Surrogate-model predictions

{"compound": "diamond cubic Si", "system": "defect pair of a substitutional vanadium impurity and a substitutional P impurity", "method": "ML-predicted HSE", "remark": "shallow levels aren't counted", "transition level ε(0/+) measured from the VBM [eV]": 0.43}
{"compound": "4H-SiC", "system": "substitutional Ti on the Si site paired with a single Ba atom replacing C at nearest-neighbour distance", "method": "ML-estimated HSE06", "remark": "shallow levels aren't counted", "-1/-2 ionization level above the VBM [eV]": 2.48}
{"compound": "Hf0.5Zr0.5O2 in hafnia's polar orthorhombic form, with Hf and Zr in alternate (001) planes", "system": "B on Hf's site next to B on Hf's site", "method": "ML-HSE06", "remark": "shallow levels aren't counted", "position of the +1/0 level above the VBM [eV]": 1.05}
{"compound": "alpha-quartz SiO2", "system": "N-on-O substitution with a single Sb atom replacing Si as its nearest neighbour", "method": "ML-HSE06", "remark": "shallow levels aren't counted", "ε(0/-2) − E_V [eV]": 6.3}
{"compound": "B3 AlAs", "system": "first-neighbour pair formed by Mo on the Al sublattice and substitutional P on the Al site", "method": "ML-HSE06", "remark": "shallow levels aren't counted", "transition level for +3/+2 relative to the VBM [eV]": 0.51}
{"compound": "bixbyite In2O3", "system": "Ca on the In site next to the In vacancy", "method": "surrogate HSE06", "remark": "shallow levels aren't counted", "transition level for -1/-4 relative to the VBM [eV]": 2.59}
{"compound": "cubic BN", "system": "empty N lattice site and one Zr atom in place of a host B atom on neighbouring sites", "method": "ML-HSE06", "remark": "shallow levels aren't counted", "location of ε(0/-1) above the valence band edge [eV]": 4.47}
{"compound": "rutile SnO2", "system": "Ni interstitial beside a N atom occupying an O site", "method": "ML-estimated HSE06", "remark": "shallow levels aren't counted", "transition level above valence band (+1/0) [eV]": 2.55}
{"compound": "zinc-blende SiGe", "system": "Au at a site normally held by Si in the first coordination shell of an interstitial F atom, an ordered alloy", "method": "ML-HSE06", "remark": "shallow levels aren't counted", "transition level above valence band (+1/0) [eV]": 0.1}
{"compound": "monoclinic HfO2", "system": "nearest-neighbor pair of a manganese interstitial and an extra, interstitial cobalt atom", "method": "ML-estimated HSE06", "remark": "shallow levels aren't counted", "energy of the +4/+3 transition above the valence band top [eV]": 2.2}
{"compound": "β-Si3N4", "system": "nearest-neighbor pair of Re at a Si site and Re substituting for Si", "method": "ML-predicted HSE06", "remark": "shallow levels aren't counted", "-2/-3 level relative to the VBM [eV]": 5.62}
{"compound": "monoclinic ZrO2", "space_group": "P21/c", "system": "1NN complex of an interstitial N atom with the Ta-on-Zr substitution", "method": "estimated HSE06", "remark": "shallow levels aren't counted", "(+2/0) level measured from the valence band maximum [eV]": 2.29}
{"compound": "bixbyite Y2O3", "system": "Zr on Y's site next to interstitial C", "method": "ML-HSE06", "remark": "shallow levels aren't counted", "thermodynamic 0/-1 level above the valence band [eV]": 3.49}
{"compound": "bulk 2H-WSe2", "system": "nearest-neighbour configuration of the Si-on-Se substitution and P occupying one W site", "method": "ML-HSE06", "remark": "shallow levels aren't counted", "location of ε(0/-1) above the valence band edge [eV]": 0.43}
{"compound": "α-Al2O3", "system": "Li on Al's site next to W on Al's site", "method": "surrogate HSE06", "remark": "shallow levels aren't counted", "0/-1 level, VBM-referenced [eV]": 4.33}
{"compound": "bixbyite Sc2O3", "system": "nearest-neighbor pair of interstitial N and a F_i interstitial", "method": "surrogate HSE06", "remark": "shallow levels aren't counted", "position of the -3/-4 level above the VBM [eV]": 4.62}
{"compound": "zinc-blende GaAs", "space_group": "F-43m", "system": "extra, interstitial Cu atom beside a Ti atom occupying a Ga site", "method": "ML-predicted HSE06", "remark": "shallow levels aren't counted", "ε(+2/+1) above the valence band maximum [eV]": 0.32}
{"compound": "wurtzite AlN", "space_group": "P63mc", "system": "P_Al-Y_Al complex", "method": "ML-HSE06", "remark": "shallow levels aren't counted", "0/-2 charge-state transition energy above the VBM [eV]": 4.87}
{"compound": "wurtzite ZnO", "space_group": "P63mc", "system": "Si_Zn-Be_i complex", "method": "ML-estimated HSE06", "remark": "shallow levels aren't counted", "(+4/+2) level measured from the valence band maximum [eV]": 2.02}
{"compound": "zinc-blende ZnTe", "system": "nearest-neighbour pair of one Mn atom in an interstitial position and Cu occupying one Zn site", "method": "estimated HSE06", "remark": "shallow levels aren't counted", "position of the +1/0 level above the VBM [eV]": 0.63}
{"compound": "fluorite CaF2", "system": "Ga on Ca's site next to Sn on Ca's site", "method": "surrogate HSE06", "remark": "shallow levels aren't counted", "(+3/+1) level measured from the valence band maximum [eV]": 4.87}
{"compound": "Si2N2O", "space_group": "Cmc21", "system": "As substituting for Si immediately neighbouring Y substituting for Si", "method": "surrogate HSE06", "remark": "shallow levels aren't counted", "transition level above valence band (+1/0) [eV]": 0.73}
{"compound": "diamond", "system": "Se_C-C_i pair", "method": "ML-predicted HSE06", "remark": "shallow levels aren't counted", "E(+2/+1) − E_VBM [eV]": 0.54}
{"compound": "InGaZnO4", "space_group": "P2/m", "system": "empty Zn lattice site adjacent to Y occupying one In site, an ordered alloy", "method": "ML-predicted HSE06", "remark": "shallow levels aren't counted", "transition level for 0/-2 relative to the VBM [eV]": 1.17}